Rough figures, taken from calculations and perturbed at random

alpha-Al2O3 [R-3c], Y on Al's site next to Zn on Al's site
functional: approximate HSE06 hybrid DFT
pairing energy for (Y_Al-Zn_Al)• formed from Y_Al× + Zn_Al• (positive if bound): 0.27 eV

monoclinic gallium oxide, complex of a Be-on-Ga substitution and a Hf-on-Ga substitution
functional: approximate HSE06 hybrid DFT
pairing energy for EF = Ev + Eg/2 (positive if bound): 0.82 eV